# A fitted model's guesses (not simulated directly)

We ran an ML model of the study of a defect (r²SCAN, against HSE06's band edges) on lithium-site copper in K2LiV5O14·5H2O (#2) (remark: further charges may be stable) and found that its defect formation energy E_f (E_F at midgap, most favorable chemical potentials) is -0.07 eV.